Surrogate-model predictions

crystal & system & method & complex binding energy for neutral pair from neutral constituents (energy released on pairing) [eV] \\
\hline
hafnon (HfSiO₄) & Hfᵢ–Kᵢ pair & ML-estimated HSE06 & 2.12 \\